ML estimates for real and hypothetical materials

According to ML-r2SCAN, the (010) surface of FeCoMg2LiS5 (P1, No. 1) has a surface energy of 0.57 J/m2.
At the ML-r2SCAN level, the (10-1) surface of BaZnO4 (C2/m, No. 12) shows a surface energy of 0.36 J/m2.
According to ML-r2SCAN, the (221) surface of Ca2SiGePd8 (Cmmm, No. 65) has a surface energy of 1.25 J/m2.
At the ML-r2SCAN level, the (102) surface of GaInAg2S4 (I-4, No. 82) shows a surface energy of 0.49 J/m2.
According to ML-r2SCAN, the (100) surface of Ge19S22 (Amm2, No. 38) has a surface energy of 0.13 J/m2.
At the ML-r2SCAN level, the (001) surface of Zn2Co2Mn2SrGe2 (I4mm, No. 107) shows a surface energy of 0.99 J/m2.
According to ML-r2SCAN+rVV10, the (010) surface of Pb3AgLiSe2S2 (Pm, No. 6) has a surface energy of 0.47 J/m2.
According to ML-r2SCAN, the (11-23) surface of Pt2LuB (P6222, No. 180) has a surface energy of 1.88 J/m2.